Machine-learning estimates, not calculations

monoclinic HfO2 [P2_1/c], pair made of O-site N and a vacant O site (N_O–Va_O)
functional: ML-estimated HSE06
binding energy (positive if they attract) (Fermi level at the host's own trapped hole's level): -1.52 eV

c-Si, pair made of Cl on a lattice site and a K interstitial defect (Cl_Si–K_i)
functional: ML-HSE06
binding energy (positive if they attract) (Cl_Si(0) + K_i(+1) + 2 e⁻ → Cl_Si–K_i(-1)): 1.07 eV

monoclinic ZrO2 [P2_1/c], pair made of Zr-site Mg and a Cr interstitial defect (Mg_Zr–Cr_i)
functional: surrogate HSE06
remark: shallow levels aren't counted
transition level above valence band (+1/0): 2.54 eV

ordered Hf0.5Zr0.5O2 [Pc], pair made of Zr-site Cu and Hf-site Sc (Cu_Zr–Sc_Hf), atomically ordered alloy
functional: ML-predicted HSE06
binding energy (positive if they attract) (between neutral defects): 0.92 eV

molybdenite (MoS2) [P6_3/mmc], pair made of Mo-site Ba and Mo-site C (Ba_Mo–C_Mo)
functional: ML-HSE06
binding energy (positive if they attract) (Ba_Mo(-1) + C_Mo(-1) → Ba_Mo–C_Mo(-2)): 1.5 eV

MgO (magnesium oxide) [Fm-3m], Cu hopping between interstitial positions, rock-salt, neutral charge state
functional: ML-estimated r²SCAN
migration barrier: 0.24 eV

Si2N2O [Cmc21], Mn migration by the interstitial mechanism, orthorhombic, charge +2
functional: surrogate HSE06
migration barrier: 0.44 eV

wurtzite GaN [P63mc], Cd on Ga's site next to interstitial Cu
functional: ML-estimated HSE06
binding energy (positive if they attract) (Cd_Ga(-1) + Cu_i(+2) → Cd_Ga–Cu_i(+1)): 1.32 eV

β-Ga2O3 [C2/m], N on O's site next to interstitial C
functional: ML-predicted HSE06
binding energy (positive if they attract) (N_O(-1) + C_i(0) → N_O–C_i(-1)): 0.66 eV

α-Al2O3 [R-3c], In on Al's site next to S on O's site
functional: estimated HSE06
binding energy (positive if they attract) (Fermi level at the conduction band's bottom): 0.81 eV

4H-SiC, pair made of Si-site Sc and a Cl interstitial defect (Sc_Si–Cl_i)
functional: ML-HSE06
binding energy (positive if they attract) (between neutral defects): 3.77 eV

cubic Y2O3 [Ia-3], C on Y's site next to F on O's site
functional: ML-predicted HSE06
binding energy (positive if they attract) (C_Y(+3) + F_O(+1) → C_Y–F_O(+4)): 0.06 eV